Estimates for ideal, clean interfaces

When cubic La₂Zr₂O₇(110) deposited on monoclinic SrNb₂O₆(010) is calculated with ML-predicted r²SCAN+rVV10, the work of separation is 1.43 J/m². When cubic SrHg(110) deposited on trigonal Ta₂C(011̄1) is calculated with ML-predicted r²SCAN+rVV10, the work of separation is 2.12 J/m². When P42/mnm ZnSb2O6(100) on P63/mmc BaNiO3(11-20) is calculated with ML-predicted r²SCAN+rVV10, the work of separation is 1.02 J/m². We ran ML-predicted r²SCAN+rVV10 on hexagonal AlTi₄N₃(0001) deposited on cubic SrTe(100) (remark: this method failed a lab check: work of separation) and found that its work of separation is 1.29 J/m². We ran ML-predicted r²SCAN+rVV10 on cubic ScSb(100) deposited on TaN(101̄1) (P6̄2m) and found that its work of separation is 1.8 J/m². When W(110) on top of rhenium diboride-type ReB₂(101̄0) is calculated with ML-predicted r²SCAN+rVV10 (remark: this method has passed no lab check, and failed one on pairs that react), the work of separation is 5.8 J/m². When P-3m1 TiTe2(0001) on R-3c AlF3(0001) is calculated with ML-predicted r²SCAN+rVV10 (remark: this method failed a lab check: work of separation), the work of separation is 0.15 J/m². We ran ML-predicted r²SCAN+rVV10 on Pnma PdSi(101) on P-3m1 Ge2As2Te5(0001) (remark: this method failed a lab check: work of separation) and found that its work of separation is 1.02 J/m².